Formula & Space group & Method & Energy separation to the next conduction band [eV] \\
\hline
BaC2 & C2/c & ML-DFT (r2SCAN) & 2.18 \\